Crystal	Method	Remark	Electron barrier [eV]
Pd<sub>2</sub>B(010)/InSe(0001) [P6<sub>3</sub>/mmc]	ML-r2SCAN+rVV10 with HSE06 band edges	this method failed a lab check	-0.1
orthorhombic Cu₃Al(001) on top of cubic K₂PtCl₆(111)	ML-r2SCAN+rVV10 with HSE06 band edges	this method failed a lab check	0.5
YbHg(100)/OsAs<sub>2</sub>(101)	ML-r2SCAN+rVV10 with HSE06 band edges	this method failed a lab check	0.8
ZrPtGe(001)/Na<sub>2</sub>Te(110)	ML-r2SCAN+rVV10 with HSE06 band edges	this method failed a lab check	0.6
LaNi<sub>2</sub>(110)/MgO(100)	ML-r2SCAN+rVV10 with HSE06 band edges	this method failed a lab check	2.4
PtCoO<sub>2</sub>(0001)/CaTe(100)	ML-r2SCAN+rVV10 with HSE06 band edges	this method failed a lab check	0.4
YMg(110)/KH(100)	ML-r2SCAN+rVV10 with HSE06 band edges	this method failed a lab check	0.7
PtSn(10-11)/CrSBr(001)	ML-r2SCAN+rVV10 with HSE06 band edges	this method failed a lab check	0.3
P-62m Yb3Si5(10-10) on Pm-3m ScF3(110), fit 3	ML-r2SCAN+rVV10 with HSE06 band edges	this method failed a lab check	1.6
NbGe<sub>2</sub>(0001)/V<sub>2</sub>Se<sub>9</sub>(110)	ML-r2SCAN+rVV10 with HSE06 band edges	this method failed a lab check	0.8
K(110)/ZnTe(110)	ML-r2SCAN+rVV10 with HSE06 band edges	this method failed a lab check	0.7
I4/mmm In(110) on Fm-3m Li2S(111)	ML-r2SCAN+rVV10 with HSE06 band edges	this method failed a lab check	2.2
Im-3m Na(100) on P63/mmc MoS2(0001)	ML-r2SCAN+rVV10 with HSE06 band edges	this method failed a lab check	0.4
PrCd(100)/ScF<sub>3</sub>(100)	ML-r2SCAN+rVV10 with HSE06 band edges	this method failed a lab check; 4f levels left out	1.0
NdCd(110)/Ag<sub>2</sub>GeO<sub>3</sub>(011)	ML-r2SCAN+rVV10 with HSE06 band edges	this method failed a lab check; 4f levels left out	-0.2
MgB<sub>2</sub>(10-10)/YNbO<sub>4</sub>(010)	ML-r2SCAN+rVV10 with HSE06 band edges	this method failed a lab check	0.5
Immm V3Ga4(001) on F-43m GaAs(110)	ML-r2SCAN+rVV10 with HSE06 band edges	this method failed a lab check	0.8
LaRh<sub>2</sub>(111)/monoclinic HfO<sub>2</sub>(111), fit 2	ML-r2SCAN+rVV10 with HSE06 band edges	this method failed a lab check	1.3
Ir(111)/YSF(0001)	ML-r2SCAN+rVV10 with HSE06 band edges	this method failed a lab check	1.8
P63/mmc Mg(10-11) on R-3m B6As(10-11)	ML-r2SCAN+rVV10 with HSE06 band edges	this method failed a lab check	1.3
HfRu(110)/CuAlTe<sub>2</sub>(110)	ML-r2SCAN+rVV10 with HSE06 band edges	this method failed a lab check	1.1
I41md NbP(001) on Ia-3 Dy2O3(110)	ML-r2SCAN+rVV10 with HSE06 band edges	this method failed a lab check; 4f levels left out	1.3
NbAu<sub>2</sub>(11-20)/BaWO<sub>4</sub>(001)	ML-r2SCAN+rVV10 with HSE06 band edges	this method failed a lab check	1.8
Mo<sub>3</sub>Si(111)/SiC<sub>2</sub>N<sub>4</sub>(111)	ML-r2SCAN+rVV10 with HSE06 band edges	this method failed a lab check	2.6